Properties predicted by machine learning for possibly hypothetical materials (not simulated directly):

ML-r2SCAN with HSE06 band edges gives O on F's site in CaSnF6 (space group R-3) (remark: further charges may be stable) a (−/0) level's depth below the conduction band minimum of 3.06 eV.
ML-HSE06 predicts that interstitial H in SrO3 (space group Aea2) (remark: further charges may be stable) has a (−/0) level's depth below the conduction band minimum of 2.92 eV.
ML-r2SCAN with HSE06 band edges predicts that C replacing O in rhombohedral CuLaO₂ (space group R3̄m) (remark: further charges may be stable) has a (−/0) level's depth below the conduction band minimum of 1.35 eV.
ML-HSE06 predicts that a vacant Li site in tetragonal CaLi₂GeTe₄ (space group I4̄2m) (remark: further charges may be stable) has a (−/0) level's depth below the conduction band minimum of 1.02 eV.
ML-r2SCAN with HSE06 band edges predicts that Sn replacing In in cubic ordered In₀.₇₅Al₀.₂₅P (space group P4̄3m) (remark: further charges may be stable) has a (−/0) level's depth below the conduction band minimum of 0.01 eV.
ML-r2SCAN with HSE06 band edges gives a vacant Si site in monoclinic SiO₂ (space group P2₁/c) (remark: further charges may be stable) a (−/0) level's depth below the conduction band minimum of 4.14 eV.
ML-HSE06 gives Mn on Hf's site in HfGe2O6 (space group C2/c) (remark: further charges may be stable) a (−/0) level's depth below the conduction band minimum of 3.58 eV.
ML-r2SCAN+rVV10 with HSE06 band edges gives Al replacing Sn in monoclinic ordered MgSnAs₁.₅P₀.₅ (space group C2) (remark: further charges may be stable) a (−/0) level's depth below the conduction band minimum of 1.48 eV.
ML-r2SCAN with HSE06 band edges gives O replacing As in cubic AgCaAsS₃ (space group P2₁3) (remark: further charges may be stable) a (−/0) level's depth below the conduction band minimum of 1.88 eV.
ML-DD-RSH-CAM gives Nb on Hf's site in Hf7ZrO16 (space group P-1) (remark: further charges may be stable) a (−/0) level's depth below the conduction band minimum of 1.67 eV.
ML-DD-RSH-CAM gives a vacant S site in orthorhombic Co₂S₃ (space group Pbcn) (remark: further charges may be stable) a (−/0) level's depth below the conduction band minimum of 0.44 eV.
ML-HSE06 gives Gd replacing Al in tetragonal ordered AgIn₀.₅Al₀.₅Se₂ (space group I4̄) (remark: further charges may be stable; 4f levels left out) a (−/0) level's depth below the conduction band minimum of 0.01 eV.
ML-DD-RSH-CAM gives N vacancy in ZnBaGe2N4 (space group I-4) (remark: further charges may be stable) a (−/0) level's depth below the conduction band minimum of 0.77 eV.
ML-r2SCAN with HSE06 band edges predicts that Li replacing Zn in tetragonal ZnNd₂BaO₅ (space group I4/mcm) (remark: further charges may be stable; 4f levels left out) has a (−/0) level's depth below the conduction band minimum of 3.96 eV.
ML-r2SCAN with HSE06 band edges predicts that a vacant Cd site in monoclinic CdCu₂GeSe₃O (space group Cm) (remark: further charges may be stable) has a (−/0) level's depth below the conduction band minimum of 0.90 eV.
ML-r2SCAN+rVV10 with HSE06 band edges predicts that Sn on As's site in LaAs2 (space group P21/c) (remark: further charges may be stable) has a (−/0) level's depth below the conduction band minimum of 0.15 eV.